Q: What does ML-HSE06 with spin-orbit coupling where it matters, averaged at 300 K, over all directions give for ThPdSn (space group F-43m)?
A: The average hole effective mass (HSE06) is 0.44 m0.

Task: estimate the ML-r2SCAN+rVV10 with HSE06 band edges result for single-layer α-In₂Se₃ (octahedral In down) contacted by TiN(100) (remark: this method failed a lab check).
Answer: ΦBn -0.55 eV